Estimates, from a fitted model

For each compound: ML-estimated Debye characteristic temperature [K]; ML-estimated thermal conductivity [W/mK]; ML-estimated atomic volume [Å³ per atom]
CuPd2O2: 262 4.47 12.2
HfTiTa: 174 15.9 19.4
Ga2Ir3.5Te0.4S1.6: 238 6.5 16.0
Ba3CeV3SeS9: 243 0.56 24
Cr1.21S0.7Te1.3: 220 1.91 22
PrFe4Ge12: 378 4.46 16.2
CoMgCu4: 341 47.0 12.8
ScAlPt2: 217 28.6 15.8
ScRh3B0.7C0.3: 397 20.3 13.4
BrZn: 158 3.25 27
P0.97Cr0.03Te: 192 1.97 27
Zr4Cr2O: 302 3.05 17.0
Sr2GaSbO6: 515 4.33 12.1
YBrO: 261 3.88 20
NaCu3Mo4O12: 521 2.47 11.0
NiAl2B2: 657 42.1 10.3
SrPtP: 259 10.5 22
LuRu1.99Os0.01: 254 13.8 17.1
LaSc0.8Fe0.2AsO0.85: 282 1.61 19.9
Mg1.97Li0.03Ge0.95Sn0.05: 466 4.49 22
Ir0.9Sb0.84S0.2Se0.8: 303 6.2 19.4
YbRhO2: 334 6.4 12.5
Nb4.896Ca15.504Ru5.7Ge3.9: 247 4.85 25
TiBi2: 205 3.44 24
CaSi2Pt2: 247 27.0 17.1
YbMg2Nd2Se2O4: 350 3.03 16.8
Co7Ta3: 387 12.0 12.6
CaGa2Ir3: 317 19.2 16.9
BaRe2As2: 250 8.3 22
tetragonal Sr2YCo2O7 (space group I4/mmm, no. 139): 441 3.18 12.2
Mg4Pd7As5.95P0.05: 227 13.0 16.5
NdAlN4: 538 6.1 11.7